# ML estimates for materials that may not exist

ML-r2SCAN, without spin-orbit coupling, averaged at 300 K, over all directions gives NaSr5GeSe5 (I41/a) a mean hole effective mass m_h* of 2.43 m_e. ML-DFT (r2SCAN) predicts that MoSrO4 (P2_1/c, no. 14) has an effective mass (holes) of 10.4 m_e. ML-DFT (r2SCAN) gives ZnAgF4 (P2_1/c, no. 14) an effective mass (holes) of 7.2 m_e. ML-DFT (r2SCAN) gives monoclinic Mo2BaTeO9 an effective mass (holes) of 6.4 m_e.